Task: estimate the ML-r²SCAN+rVV10 result for amorphous Sb0.13C0.62N0.14O0.11 (3.003 g/cc) (remark: a learned potential made the glass).
Answer: ΔEf 0.10 eV/atom

Task: estimate the ML-r²SCAN+rVV10 result for the Rb2O(10-14) surface [P63/mmc, No. 194].
Answer: specific surface energy 0.29 J/m²

Task: estimate the ML-DFT (r2SCAN) result for the Li4Ti2ZnAl(11-20) surface [R-3m, No. 166].
Answer: electron work function 3.49 eV

Task: estimate the ML-r²SCAN+rVV10 result for monolayer PbI2 supported on Zn(10-10).
Answer: work per unit area to rigidly separate the interface 0.25 J/m²

Q: What does ML-hybrid DFT (HSE06) give for As incorporated on the S sublattice (AsS) in MgCdZnS3 [Cc, No. 9] (remark: further charges may be stable)?
A: The ε(1-/0) − Ev is 1.43 eV.

Task: estimate the ML-DFT (r2SCAN) result for Pd6AlSe2 [I-4m2, No. 119].
Answer: shear modulus 29.7 GPa

Task: estimate the ML-r²SCAN+rVV10 result for Sr3La2UP6 [C2/m].
Answer: electron effective mass 12.9 m0

Task: estimate the ML-DFT (r2SCAN) result for ZrPdSn5 [P4/mmm, No. 123].
Answer: formation energy from the elements -0.20 eV/atom